Assume the ML-estimated bandgap of Zn2Ru3Se8 is 0.41 eV. Assume the ML-estimated bandgap of InS0.92O0.08 is 2.1 eV. Assume the ML-estimated bandgap of Cd0.9Ta0.1O is 2.5 eV.